Estimates, from a fitted model

Each compound, then its ML-estimated Debye characteristic temperature [K]
CuRh is 360
LaFe2.1Ga0.9B4O12 is 550
Nb7B8Rh3 is 610
hafnium tetrabromide is 120
NbTlIn is 230
GdMn2O4Sb2Se2 is 260
Ce0.1Nd0.9 is 150
Al2P5CuB2 is 510
Ba0.816Ag0.034As12Ir4 is 310
K0.2Hg0.8F is 150
Sr2CuTe0.81W0.19O6 (space group I4/m) is 390
YCu2Eu2S2O4 (space group I4/mmm) is 320
TmCr6Mg6 (space group P6/mmm) is 370
YReGe is 300
CaGeSe (space group I41md) is 290
Li4TmIn is 240